At the ML-r2SCAN+rVV10 with HSE06 band edges level, monolayer MoS2 on Re(0001) (remark: this method failed a lab check) shows an electron barrier of 0.60 eV.
At the ML-r2SCAN+rVV10 with HSE06 band edges level, monolayer h-BN in contact with HfTe2 (remark: this method failed a lab check) shows an electron barrier of 3.75 eV.
At the ML-r2SCAN+rVV10 with HSE06 band edges level, monolayer HfS2 in contact with Ag(100) (remark: this method failed a lab check) shows an electron barrier of 0.25 eV.
According to ML-r2SCAN+rVV10 with HSE06 band edges, monolayer HfS2 in contact with Ga(010) (remark: this method failed a lab check) has an electron barrier of 0.30 eV.
According to ML-r2SCAN+rVV10 with HSE06 band edges, monolayer ZrNCl in contact with Tl(10-10) (remark: this method failed a lab check) has an electron barrier of 0.13 eV.
According to ML-r2SCAN+rVV10 with HSE06 band edges, monolayer MoTe2 on Ni(100) (remark: this method failed a lab check) has an electron barrier of 0.71 eV.
At the ML-r2SCAN+rVV10 with HSE06 band edges level, monolayer PbI2 in contact with Tl(10-10) (remark: this method failed a lab check) shows an electron barrier of -0.39 eV.
According to ML-r2SCAN+rVV10 with HSE06 band edges, monolayer WSe2 on TiN(100) (remark: this method failed a lab check) has an electron barrier of 0.20 eV.